ML estimates for known or invented materials (not first-principles results)

Formula	Space group	Theory	Ionization energy [eV]
Ce1 Ni1 O8 V2(001) slab	C2/m	ML-r2SCAN	6.7